- ordered In0.5Al0.5BO3 [R-3]: ML-r2SCAN ε(0) 8.8
- Cu2InSbS4 [Cmc2_1]: ML-r2SCAN and r2SCAN+rVV10 ε(0) 21.7